Estimates, from a fitted model

ML-estimated bulk modulus [GPa]
Fe<sub>0.9405</sub>Sm<sub>0.0095</sub>Mn<sub>0.045</sub>Mg<sub>0.005</sub>CO<sub>3</sub> is 119
Pd<sub>2</sub>Nd<sub>2</sub>O<sub>7</sub> (Fd-3m) is 184
Si3Sn is 79
Ge<sub>3</sub>Sb<sub>4</sub>O<sub>12</sub> (I-43d) is 39.8
TiScCaClO<sub>4</sub> is 82
Nb<sub>2</sub>Ta<sub>2</sub>BTeS is 122
Ga2Si is 68
Re<sub>6</sub>Si<sub>5</sub> is 267